# Estimates from a network trained on simulations for real and hypothetical materials (not first-principles results)

ML-DFT (r2SCAN) run on La4Mg3Ga15SnPt (P63/m) finished: Drude plasma energy ħΩ_p = 3.14 eV